These calculated values have been blurred a little, so none is exact

compound & symmetry & system & theory & remark & result \\
\hline
monoclinic HfO2 & P21/c & nearest-neighbour pair of the W-on-Hf substitution and La at a site normally held by Hf & approximate HSE06 & - & (-1/-2) level measured from the valence band maximum 4.39 eV \\
SiC & F-43m & diffusing O interstitials in charge state 0, 3C & approximate r2SCAN & r2SCAN's barrier changed by +0.33 eV from the smaller supercell to the larger, so it may not be converged in the cell's size & rate-limiting migration barrier (in all three dimensions) 2.86 eV \\
α-quartz SiO2 & - & interstitial Cu atom as a nearest neighbour of the N-on-O substitution & approximate HSE06 & the host may rearrange around N_O–Cu_i(-2); the host may rearrange around Cu_i(-1) & pair binding energy (N_O(-1) + Cu_i(-1) → N_O–Cu_i(-2)) 0.37 eV \\
wurtzite GaN & - & B atom occupying a Ga site next to Mn in place of one Ga atom & approximate HSE06 & - & binding energy with pair and constituents neutral 0.28 eV \\
diamond cubic Si & - & zinc on the silicon site & approximate HSE06 & at or just beyond a band edge in HSE06 & transition level above valence band (+1/0) 0.05 eV \\